Estimates for ideal, clean interfaces

Be (0001) coating on Al-terminated 211 MAX-structured Ti2AlN (0001) / ML-predicted r2SCAN+rVV10 (remark: this method has passed no lab check, and failed one on pairs that react) / interface separation energy 2.52 J m⁻²
LaSe (100) (Fm-3m)/BaNb4O6 (001) (P4/mmm) / ML-predicted r2SCAN+rVV10 / work of separation per unit area 2.23 J m⁻²
NiTe2 (0001) (P-3m1)/LuPd (110) (Pm-3m) / ML-predicted r2SCAN+rVV10 / work of separation per unit area 1.97 J m⁻²
Zr2InN (0001) (P63/mmc)/MgAl2C2 (0001) (P-3m1) / ML-predicted r2SCAN+rVV10 (remark: this method failed a lab check: work of separation) / work of separation per unit area 3.5 J m⁻²
Ta2B (101) (I4/mcm)/Ti2GaN (0001) (P63/mmc) / ML-predicted r2SCAN+rVV10 / work of separation per unit area 4.57 J m⁻²
PtSi (011) (Pnma)/Cd (0001) (P63/mmc) / ML-predicted r2SCAN+rVV10 / work of separation per unit area 1.49 J m⁻²
RuO2 (110) (P42/mnm)/BP (100) (F-43m) / ML-predicted r2SCAN+rVV10 (remark: this method failed a lab check: work of separation) / work of separation per unit area 3.43 J m⁻²
ZrRh3 (100) (Pm-3m)/ZrTe (10-11) (P-6m2) / ML-predicted r2SCAN+rVV10 / work of separation per unit area 3.79 J m⁻²
Fe2B (211) (I4/mcm)/TaON (11-1) (P21/c) / ML-predicted r2SCAN+rVV10 (remark: this method failed a lab check: work of separation) / work of separation per unit area 1.96 J m⁻²
Rh (001) coating on Ti-terminated Mn5Si3-structured Ti5Si3 (10−11) / ML-predicted r2SCAN+rVV10 (remark: this method has passed no lab check, and failed one on pairs that react) / interface separation energy 5.87 J m⁻²
YH2 (111) (Fm-3m)/NiAl (110) (Pm-3m) / ML-predicted r2SCAN+rVV10 / work of separation per unit area 1.86 J m⁻²
V5Si3 (101) (I4/mcm)/Hf2Ge (112) (I4/mcm) / ML-predicted r2SCAN+rVV10 / work of separation per unit area 4.17 J m⁻²
LuS (100) (Fm-3m)/SrSn (010) (Cmcm) / ML-predicted r2SCAN+rVV10 / work of separation per unit area 0.61 J m⁻²
I-4 Ni3P(110) on I4/mmm Ba2ZnN2(001) / ML-predicted r2SCAN+rVV10 (remark: this method failed a lab check: work of separation) / work of separation per unit area 1.17 J m⁻²
P63/mmc Mg(10-11) on I-4 Ni3P(100) / ML-predicted r2SCAN+rVV10 / work of separation per unit area 2.72 J m⁻²
RuB2 (001) (Pmmn)/Mg (0001) (P63/mmc) / ML-predicted r2SCAN+rVV10 / work of separation per unit area 3.15 J m⁻²
CuGaSe2 (110) (I-42d)/BaTiO3 (010) (Amm2) / ML-predicted r2SCAN+rVV10 / work of separation per unit area 1.06 J m⁻²
P4/mmm MnPt(101) on I41/amd YSi2(001) / ML-predicted r2SCAN+rVV10 / work of separation per unit area 2.97 J m⁻²
HfSi (210) (Pnma)/CuTe (001) (Pmmn) / ML-predicted r2SCAN+rVV10 / work of separation per unit area 0.76 J m⁻²
RbCl (100) (Fm-3m)/MgTe (10-10) (P63mc) / ML-predicted r2SCAN+rVV10 / work of separation per unit area 0.39 J m⁻²
TaS2 (0001) (P63/mmc)/AuSn (10-10) (P63/mmc) / ML-predicted r2SCAN+rVV10 / work of separation per unit area 0.9 J m⁻²
ZrB2 (10-11) (P6/mmm)/NaBr (100) (Fm-3m) / ML-predicted r2SCAN+rVV10 (remark: this method failed a lab check: work of separation) / work of separation per unit area 0.55 J m⁻²
Y2C (0001) (R-3m)/GdVO4 (100) (I41/amd) / ML-predicted r2SCAN+rVV10 (remark: this method failed a lab check: work of separation) / work of separation per unit area 2.41 J m⁻²
Cd (0001) (P63/mmc)/Fe2B (101) (I4/mcm) / ML-predicted r2SCAN+rVV10 / work of separation per unit area 1.86 J m⁻²